{"formula": "Na₂SbBr₅", "sg": "P1̄, #2", "case": "(0 1 2) slab", "xc": "ML-r²SCAN+rVV10", "surface energy per unit area [J m-2]": 0.2}
{"formula": "Ag2Ge2Sb2Se5Te", "sg": "P21", "case": "(100) surface", "xc": "ML-DFT-r2SCAN", "surface energy per unit area [J m-2]": 0.2}
{"formula": "Cu₇ZnCr₈Hf₈S₃₂", "sg": "Fmm2, #42", "case": "(0 0 1) slab", "xc": "ML-DFT-r2SCAN", "surface energy per unit area [J m-2]": 0.7}
{"formula": "LiGaS₂", "sg": "I4̄2d, #122", "case": "(1 0 1) slab", "xc": "ML-r²SCAN+rVV10", "surface energy per unit area [J m-2]": 0.7}
{"formula": "Ba2PtZn", "sg": "R3m", "case": "(11-20) surface", "xc": "ML-DFT-r2SCAN", "surface energy per unit area [J m-2]": 0.5}
{"formula": "AsSb₃O₉", "sg": "Cc, #9", "case": "(1 0 1̄) slab", "xc": "ML-DFT-r2SCAN", "surface energy per unit area [J m-2]": 0.9}
{"formula": "SrTb₂S₄", "sg": "Pnma, #62", "case": "(1 1 0) slab", "xc": "ML-r²SCAN+rVV10", "surface energy per unit area [J m-2]": 1.0}
{"formula": "KSmSe2", "sg": "R-3m", "case": "(10-14) surface", "xc": "ML-DFT-r2SCAN", "surface energy per unit area [J m-2]": 0.4}
{"formula": "Ru₃₇Bi₃₄", "sg": "P3m1, #156", "case": "(101̄2) slab", "xc": "ML-r²SCAN+rVV10", "surface energy per unit area [J m-2]": 0.9}
{"formula": "La₃PtSb", "sg": "Pnma, #62", "case": "(1 0 0) slab", "xc": "ML-DFT-r2SCAN", "surface energy per unit area [J m-2]": 0.8}
{"formula": "Pd6AuSc5", "sg": "Cmmm", "case": "(100) surface", "xc": "ML-DFT-r2SCAN", "surface energy per unit area [J m-2]": 1.4}
{"formula": "LiSrNbVO₆", "sg": "Fdd2, #43", "case": "(2 1 0) slab", "xc": "ML-DFT-PBEsol", "surface energy per unit area [J m-2]": 1.0}
{"formula": "Rh₂NiIn", "sg": "I4/mmm, #139", "case": "(0 0 1) slab", "xc": "ML-DFT-r2SCAN", "surface energy per unit area [J m-2]": 2.0}
{"formula": "Cu₂ZnIr", "sg": "Fm3̄m, #225", "case": "(2 1 1) slab", "xc": "ML-DFT-r2SCAN", "surface energy per unit area [J m-2]": 1.8}
{"formula": "CaAl₂Te₄", "sg": "I422, #97", "case": "(1 1 0) slab", "xc": "ML-r²SCAN+rVV10", "surface energy per unit area [J m-2]": 0.4}
{"formula": "Li₃Sr₂CaBi₃", "sg": "P6₃/mcm, #193", "case": "(0001) slab", "xc": "ML-r²SCAN+rVV10", "surface energy per unit area [J m-2]": 0.7}
{"formula": "Li5MgSbTe2", "sg": "P3m1", "case": "(11-20) surface", "xc": "ML-r²SCAN+rVV10", "surface energy per unit area [J m-2]": 0.5}
{"formula": "HfTa₂B₄", "sg": "Immm, #71", "case": "(0 0 1) slab", "xc": "ML-DFT-r2SCAN", "surface energy per unit area [J m-2]": 3.6}
{"formula": "Zr₂In₇Sn₉Mo", "sg": "P3̄, #147", "case": "(0001) slab", "xc": "ML-DFT-r2SCAN", "surface energy per unit area [J m-2]": 0.4}
{"formula": "Ta3Mo2Au", "sg": "P4/mmm", "case": "(210) surface", "xc": "ML-DFT-r2SCAN", "surface energy per unit area [J m-2]": 2.7}
{"formula": "PtFe₃Pd₄", "sg": "P4/mmm, #123", "case": "(1 0 1) slab", "xc": "ML-DFT-r2SCAN", "surface energy per unit area [J m-2]": 1.9}
{"formula": "Zn₃MoGe₂N₆", "sg": "Pna2₁, #33", "case": "(3 2 0) slab", "xc": "ML-DFT-r2SCAN", "surface energy per unit area [J m-2]": 1.4}
{"formula": "GeSiP₂", "sg": "R3m, #160", "case": "(101̄1) slab", "xc": "ML-DFT-r2SCAN", "surface energy per unit area [J m-2]": 0.7}
{"formula": "Nb5AlC2", "sg": "Immm", "case": "(110) surface", "xc": "ML-r²SCAN+rVV10", "surface energy per unit area [J m-2]": 2.6}